compound  symmetry  case  theory  remark  result
AlGaSb (Al fraction 0.6875)/ZnCdSe (Zn fraction 0.125) heterojunction grown on CdSe(001)  -  -  ML-HSE06 + spin-orbit coupling  this method failed a lab check  electron barrier from the first layer into the second -1.2 eV
rubidium lead sulfide (Rb2Pb2S3)  P21/c  -  ML-r²SCAN+rVV10  -  shear modulus 9 GPa
amorphous Nb18.5Ge9.1Si2.7O69.7  -  -  ML-r²SCAN with HSE06's shift  a learned potential made the glass; this method failed a lab check  predicted Tauc gap 4.4 eV
scandium copper silver selenide (Sc21Cu4Ag2Se6)  Imm2  -  ML-r2SCAN meta-GGA  -  shear modulus 44 GPa
Ti5Sn3 in contact with Si(001), with segregated B  -  -  ML-r2SCAN meta-GGA  -  interface energy 0.2 J/m²
amorphous SbSeS (atomic ratio Sb:Se:S = 27:35:38)  -  -  ML-r²SCAN+rVV10  a learned potential made the glass  Young's modulus 18 GPa
NbSi6Pt2  I4/mmm  (321) surface  ML-r2SCAN meta-GGA  -  surface energy 1.1 J/m²
intermetallic Pt3Sn  Pm-3m  neutral missing Pt atom, Pt-rich  ML-DFT (PBEsol)  -  formation energy 0.7 eV
amorphous SiO2/HfO2 interface modified by an oxide layer of 75 at.% V and 25 at.% Nb on a cation basis  -  -  ML-r2SCAN meta-GGA  a learned potential made the glass; this method failed a lab check; the HfO2 is largely crystalline  threshold shift -0.24 V
BaGd3AgMo3O15  P21/m  -  ML-r2SCAN meta-GGA  without LO-TO splitting  highest zone-center phonon 919 cm⁻¹
intermetallic Ni5Zn3  Cmmm  v_Ni migration, path: the easiest  ML-r²SCAN on a learned potential's paths  -  migration barrier 1.1 eV
MAX-phase V2GaC(0001)/hexagonal WC(10-10) junction  -  -  ML-r²SCAN+rVV10  this method failed a lab check  work of separation 6.5 J/m²
ordered YSe0.2S0.8  R-3m  -  ML-DFT (PBEsol)  -  predicted band gap 0.0 eV
SrMg2N2  P-3m1  Zn on Mg's site  ML-HSE06 hybrid DFT  further charges may be stable  transition level above valence band (+1/0) 0.2 eV
CdGe2I6  P-31m  -  ML-r²SCAN+rVV10  -  formation energy -0.4 eV per atom
Na14Sn2MoS7O35  Fddd  -  ML-r2SCAN meta-GGA  -  electronic permittivity 2.5
Cr2Co9CuNi3Mo3  P-1  -  ML-r2SCAN meta-GGA  -  plasma frequency 2.3 eV
Tb2Ti2O5S2  I4/mmm  vanadium dopant on a Tb site  ML-r²SCAN with HSE06 band edges  further charges may be stable; 4f levels left out  transition level above valence band (0/-1) 1.3 eV
amorphous Si27C28H27N18 at 2.011 g/cm³  -  -  ML-r2SCAN meta-GGA  a learned potential made the glass  static dielectric constant 6.3
In0.5Ga0.5As0.5Sb0.5/GaAsSb (Sb fraction 0.8125) heterojunction grown on InP(001)  -  -  ML-HSE06 + spin-orbit coupling  this method failed a lab check  hole barrier from the first layer into the second -0.1 eV
intermetallic Sr2Pd4Al3  Cmce  (041) face  an ML model of the study of adsorption in HSE06 (starting from r²SCAN's structures)  -  adsorption energy of CO by HSE06 -1.1 eV
intermetallic YCuPt2  Cmcm  -  ML-r2SCAN meta-GGA  -  shear modulus 51 GPa
intermetallic Ca5Ni2  C2/c  neutral missing Ca atom, Ca-rich  ML-r2SCAN meta-GGA  -  formation energy 1.4 eV
intermetallic Pt3CuZn2  P4/mmm  (001) face  ML-RPBE  -  adsorption energy of O by RPBE 1.2 eV
rubidium silver copper bromide (RbAgCuBr6)  Cm  -  ML-r²SCAN+rVV10  -  hole mass 1.4 m_e
ZnNbF6  P42nm  -  ML-r2SCAN meta-GGA  -  electron effective mass 18 electron masses
potassium sodium gallium arsenide (K2NaGaAs2)  Ibam  -  ML-r²SCAN+rVV10  -  electron effective mass 0.20 electron masses
lithium calcium iron oxide (LiCa3FeO6)  R-3c  -  ML-r²SCAN+U  -  hole mass 4 m_e
Mg2Be2TiN4  R-3m  -  ML-r2SCAN meta-GGA  -  predicted band gap 1.0 eV
ordered Hg0.125Cd0.875Te  F-43m  Li dopant on a Hg site  ML-DD-RSH-CAM  further charges may be stable  transition level above valence band (0/-1) 0.0 eV
C14H16N2  Pm  -  ML-r²SCANh  without LO-TO splitting  highest zone-center phonon 3263 cm⁻¹
calcium rhodium tantalum oxide (Ca2RhTaO6)  P63/mmc  at 300 K  ML-r2SCAN meta-GGA  -  isotopically pure lattice thermal conductivity 6 W/(m K)